Surrogate-model predictions

{"formula": "Ti2AlC (0001)/Ca3WO6 (010)", "xc": "ML-predicted r2SCAN+rVV10", "remark": "this method failed a lab check: work of separation", "ideal work of separation [J/m^2]": 2.96}
{"formula": "InGaAs2 (112) [zincblende (110)]/ScNiSb (110)", "xc": "ML-predicted r2SCAN+rVV10", "ideal work of separation [J/m^2]": 1.98}
{"formula": "V3B2 (100)/Sm (0001)", "xc": "ML-predicted r2SCAN+rVV10", "ideal work of separation [J/m^2]": 3.45}
{"formula": "SrSn (010)/HoTl (111)", "xc": "ML-predicted r2SCAN+rVV10", "ideal work of separation [J/m^2]": 1.23}
{"formula": "B6P (10-11)/RbI (110)", "xc": "ML-predicted r2SCAN+rVV10", "ideal work of separation [J/m^2]": 0.74}
{"formula": "LaN (100)/ScN (100)", "xc": "ML-predicted r2SCAN+rVV10", "ideal work of separation [J/m^2]": 0.76}
{"formula": "Mo3Si (110)/trigonal GeO2 (10-11)", "xc": "ML-predicted r2SCAN+rVV10", "remark": "this method failed a lab check: work of separation", "ideal work of separation [J/m^2]": 3.13}
{"formula": "Pt (110)/Al5C3N (0001)", "xc": "ML-predicted r2SCAN+rVV10", "remark": "this method failed a lab check: work of separation", "ideal work of separation [J/m^2]": 2.93}
{"formula": "PdCu3 (110)/KAlF4 (001)", "xc": "ML-predicted r2SCAN+rVV10", "remark": "this method failed a lab check: work of separation", "ideal work of separation [J/m^2]": 0.32}
{"formula": "P63/mmc Ti2GaC(0001) on R-3m PtCoO2(0001)", "xc": "ML-predicted r2SCAN+rVV10", "ideal work of separation [J/m^2]": 7.29}
{"formula": "Ce(111) on MoB(112) (α-MoB structure)", "xc": "ML-predicted r2SCAN+rVV10", "remark": "this method has passed no lab check, and failed one on pairs that react", "ideal work of separation [J/m^2]": 3.38}
{"formula": "CuAu(101) on RhSi(001) (FeSi structure)", "xc": "ML-predicted r2SCAN+rVV10", "remark": "this method has passed no lab check, and failed one on pairs that react", "ideal work of separation [J/m^2]": 2.52}
{"formula": "NbGe2 (0001)/ZrSi2 (010)", "xc": "ML-predicted r2SCAN+rVV10", "ideal work of separation [J/m^2]": 3.2}
{"formula": "P63/mmc Sr(10-11) on P-3m1 SrMg2Bi2(0001)", "xc": "ML-predicted r2SCAN+rVV10", "remark": "this method failed a lab check: work of separation", "ideal work of separation [J/m^2]": 0.91}
{"formula": "Fm-3m NbC(100) on P4/mbm Ta3B2(110)", "xc": "ML-predicted r2SCAN+rVV10", "ideal work of separation [J/m^2]": 4.12}
{"formula": "Er (0001)/CoSi (111)", "xc": "ML-predicted r2SCAN+rVV10", "ideal work of separation [J/m^2]": 4.29}